According to ML-r²SCAN+rVV10, BiAsTe2 in #166 has an atomic volume of 30.0 A^3/atom. At the ML-r²SCAN+U level, W2V3O10 in #102 shows an atomic volume of 10.7 A^3/atom. At the ML-r2SCAN level, TcRe2Sr2P7I10 in #2 shows an atomic volume of 33.4 A^3/atom. At the ML-r²SCAN+rVV10 level, AgBi5Se8 in F-43m shows an atomic volume of 31.2 A^3/atom. According to ML-r2SCAN, IrCo8 in I4/mmm has an atomic volume of 11.4 A^3/atom. At the ML-r²SCAN+U level, Ni6Co2Ca5GeO15 in #189 shows an atomic volume of 11.0 A^3/atom. According to ML-r2SCAN, Sn2Mg5K in #71 has an atomic volume of 27.6 A^3/atom. At the ML-r2SCAN level, Ga3Y5 in #123 shows an atomic volume of 25.7 A^3/atom. According to ML-r2SCAN, Ca4LaEr3Ga2Hg6 in R3m has an atomic volume of 25.5 A^3/atom. At the ML-r2SCAN level, BaAl2 in P63/mmc shows an atomic volume of 27.2 A^3/atom. At the ML-r2SCAN level, La3ONS2 in #12 shows an atomic volume of 22.8 A^3/atom. At the ML-r²SCAN+rVV10 level, ordered TaCdTe0.5S5.5As in #5 shows an atomic volume of 24.1 A^3/atom.